Machine-learning estimates, not calculations

Compound	Case	Functional	Remark	(+8/+6) level measured from the valence band maximum [eV]
m-HfO2	S_O-C_i complex	ML-predicted HSE06	shallow levels aren't counted	0.77